Machine-learning estimates, not calculations

| crystal | theory | remark | work of separation [J/m²] |
|---|---|---|---|
| A15 Nb3Au(110)/cubic YMg(100) interface | ML-estimated r²SCAN+rVV10 | - | 3.01 |
| F-43m GaN(111)A on R-3m B6As(0001) | ML-estimated r²SCAN+rVV10 | - | 3.51 |
| hexagonal NdGa2(0001)/cubic V3Sn(111) interface | ML-estimated r²SCAN+rVV10 | - | 3.82 |
| P63/mcm Ti5Si3(0001) on I41/amd CaCrO4(100) | ML-estimated r²SCAN+rVV10 | this method failed a lab check: work of separation | 3.33 |